Estimates from a network trained on simulations for materials that may not exist (not first-principles results):

Crystal	Symmetry	Functional	Debye sound velocity v_D [km s⁻¹]
Co4Si3	R-3	ML-DFT (r2SCAN)	4.46
MnSrS2	R-3m, #166	ML-DFT (r2SCAN)	3.28
Yb3Ti4(AsO4)6	P-1, #2	ML-r2SCAN+U	3.27
Cu3Rh2	R-3m, #166	ML-DFT (r2SCAN)	3.10
VMgZnGa2	I-4m2	ML-DFT (r2SCAN)	3.43
Ni5B3	I4/mcm	ML-DFT (r2SCAN)	3.96
Y2CuAg	P4mm, #99	ML-DFT (r2SCAN)	2.48
C13H13N3O2S	P-1, #2	ML-r2SCAN+rVV10	2.21